Ba4NiAs10O30 in C2 by ML-r²SCAN+U -> hole mass 11.6 m_e
cobalt palladium hydride (CoPd2H2) in R-3m by ML-DFT (PBEsol) -> resistivity at 300 K 8.4 μΩ cm
silver copper selenide (AgCuSe4) in P2/c by ML-DFT (r2SCAN) (remark: without LO-TO splitting) -> top optical phonon 251 cm⁻¹
C14H17BrN2 in P2_1, nitrogen self-interstitial by ML-hybrid DFT (HSE06) (remark: further charges may be stable) -> transition level above valence band (0/-1) 2.57 eV
palladium nickel telluride (PdNi2Te3) in P6_3/mmc, (11-20)-oriented surface by ML-r²SCAN+rVV10 -> work function 4.88 eV
Mn2CoSb5Ir in P-42m by ML-DFT (PBEsol) -> resistivity at 300 K 64 μΩ cm
zirconium titanium tin boride (Zr2Ti6Sn3B7) in P4/mmm by ML-DFT (r2SCAN) -> resistivity at 300 K 25.5 μΩ cm
Ba3ScB9O18 in P63/m by ML-DFT (r2SCAN) -> hole mass 5.9 m_e
bcc Mo(100)/MAX-phase Zr2InN(10-10) junction by ML-r²SCAN+rVV10 (remark: this method failed a lab check) -> work of separation 2.89 J/m²
yttrium sesquioxide in Ia-3, yttrium vacancy (v_Y) diffusion, ion charge: 3, path: the easiest by ML-HSE06 on a learned potential's paths -> migration barrier 2.46 eV
monolayer GaTe on Pt3Sn(111) by ML-r²SCAN+rVV10 -> unrelaxed work of separation 0.92 J/m²
a-Sc0.6Zr0.4O1.46N0.16–SiGe3 interface by ML-r²SCAN with hybrid band edges (remark: a learned potential made the glass; this method failed a lab check) -> electron barrier 1.88 eV
lanthanum cadmium sulfide (La2CdS4) in Fd-3m by ML-DFT (r2SCAN) -> static permittivity 14.5
sodium metagermanate in P-3m1, chlorine-for-oxygen substitution by ML-r²SCAN with HSE06 band edges (remark: further charges may be stable) -> transition level above valence band (+1/0) 4.63 eV
sodium lanthanum neptunium selenide (Na3LaNp2Se6) in C2/m by ML-DFT (r2SCAN) -> mean electron mass 0.48 electron masses
aluminum tin fluoride (Al3Sn2F17) in C2/c by ML-DFT (r2SCAN) -> shear modulus 41.8 GPa